Machine-learning estimates, not calculations

polar orthorhombic HfO2 [Pca21], one Hf atom in an interstitial position immediately neighbouring Al substituting for Hf / ML-predicted HSE06 / energy lowering upon pairing, Al_Hf(-1) + Hf_i(+3) → Al_Hf–Hf_i(+2) 1.73 eV